Rough figures, taken from calculations and perturbed at random.

If approximate DFT-r2SCAN is used for Sb_i migration in tetragonal SrTiO3 (+5 charge state), the resulting migration barrier for 3D percolation is about 3.54 eV.
The approximate DFT-r2SCAN result for the migration barrier for 3D percolation of He_i migration in fcc Pt is 0.3 eV.
The approximate DFT-HSE06 value of the E_mig within the (0 0 1) plane for Zn migration by the vacancy mechanism in La2O3 (P-3m1, hexagonal, on La's site, paired with a vacancy of La, charge -4) (remark: The guest and the vacancy have formal charges of one sign, so they may repel, and be kept together only by the definition) is about 0.78 eV.
For B_i migration in monoclinic ZrO2 (+3 charge state), the approximate DFT-HSE06 migration barrier along [0 0 1] is about 0.89 eV.
Estimated migration barrier along [1 0 0] for In_i migration in ordered ferroelectric HfZrO4 (+3 charge state) (remark: r2SCAN's barrier changed by +0.40 eV from the smaller supercell to the larger, so it may not be converged in the cell's size) (approximate DFT-HSE06): about 2.94 eV.
Result for Ga_i migration in bixbyite Sc2O3 (+1 charge state), approximate DFT-HSE06 level, migration barrier for 3D percolation: about 1.48 eV.
Within the approximate DFT-HSE06 approximation, the migration barrier for 3D percolation for He_i migration in zinc-blende AlAs (neutral) takes the value 0.9 eV.
We report the approximate DFT-HSE06 migration barrier along [0 0 1] for Mg migration by the interstitial mechanism in HfO2 (Pca21, polar orthorhombic, charge +2) as 2.61 eV.
